Rough figures, taken from calculations and perturbed at random.

Within the approximate r2SCAN+rVV10 approximation, the interfacial work of separation for the B3 aluminum antimonide (100)/PbFCl-type lanthanum fluorosulfide (001) interface takes the value 0.01 J/m^2.
The ΔE$_{seg}$ (In$_{0.25}$Ga$_{0.75}$As bulk → interface) obtained with approximate r²SCAN for Al in place of Ga or In at the interface of In0.25Ga0.75As on GaAs(001) (0.78×10¹⁴ per cm²) is about -0.1 eV.
We report the approximate r2SCAN (Ansatz, on VASP's structure) Φ$_{Bn}$ shift for the S-doped a-Ti$_{0.50}$(Si,Ge)0.50/Si$_{0.5}$Ge$_{0.5}$ contact (wide-cell sample 3, dopant on Ge site 8 in plane 5, with 1 Ge and 3 Si neighbors) as about -0.55 eV.
The approximate HSE result for the E$_m$ along [0 0 1] of diffusion of interstitial Al in α-quartz silica (singly positive) is 1.11 eV.
Note on the H-Al pair (H$_\text{i}$–Al$_\text{Zr}$) in monoclinic zirconia: binding energy (neutral pair from neutral constituents, positive if bound) with approximate HSE is 5.35 eV.
The binding energy (Ga$_\text{Ti}^{-}$ + Ga$_\text{Ti}^{-}$ -> (Ga$_\text{Ti}$–Ga$_\text{Ti}$)$^{2-}$, positive if bound) obtained with approximate HSE for Ga on Ti's site next to Ga on Ti's site in rutile TiO2 (P42/mnm) (remark: sensitive to the host's soft mode; Ga_Ti–Ga_Ti can rearrange into a lower defect) is 0.27 eV.
Density functional theory with approximate HSE puts the CBO (Si$_{0.75}$Ge$_{0.25}$ − Si) for the interface of Si0.75Ge0.25 on Si(001) (remark: the alloy is an ordered stand-in) at about -0.02 eV.
Entry for the junction between strontium titanate and La$_{0.5}$Bi$_{0.5}$InO$_3$ (substrate: LaAl$_{0.5}$Y$_{0.5}$O$_3$(001)) (remark: this method failed a lab check: barrier for electrons): approximate dielectric-dependent hybrid+SOC CBO (La$_{0.5}$Bi$_{0.5}$InO$_3$ − SrTiO$_3$) = 0.97 eV.
Turning to vacancy-mediated Nb diffusion on the Pt sublattice in fcc platinum (remark: The lowest form has the vacancy as far from the guest as the definition allows, so they may repel, and be kept together only by the definition), the approximate r²SCAN solute–vacancy binding energy E$_b$ (E$_b$ > 0 for attraction) amounts to about 0.01 eV.
Density functional theory with approximate r²SCAN puts the three-dimensional diffusion barrier (upper limit) for diffusion of interstitial vanadium in monoclinic zirconia (net charge +5) at about 2.37 eV.
The value we adopt for the approximate PBE0 binding energy (Al$_\text{Si}^{0}$ + B$_\text{Si}^{+}$ -> (Al$_\text{Si}$–B$_\text{Si}$)$^{+}$, positive if bound) of the B-Al pair (B$_\text{Si}$–Al$_\text{Si}$) in alpha-quartz silica (P3$_2$21) (remark: the host may rearrange around Al_Si–B_Si(+1)) is 1.39 eV.
For the H-C pair (H$_\text{i}$–C$_\text{O}$) in c-indium oxide, the approximate HSE binding energy (neutral pair from neutral constituents, positive if bound) is about 0.7 eV.
For the P-F pair (P$_\text{Ge}$–F$_\text{O}$) in alpha-quartz germanium dioxide (P3$_1$21) (remark: F_O–P_Ge(0) has rearranged away from the named sites), approximate r²SCAN gives the metastable (+/0) thermodynamic transition level above the valence band edge as 1.67 eV.
For the CBO (Sb$_2$Te$_3$ − Mo$_{0.5}$W$_{0.5}$Se$_2$) of an antimony telluride/Mo$_{0.5}$W$_{0.5}$Se$_2$ van der Waals heterostructure, approximate r2SCAN+rVV10 with HSE06 band edges yields -0.87 eV.
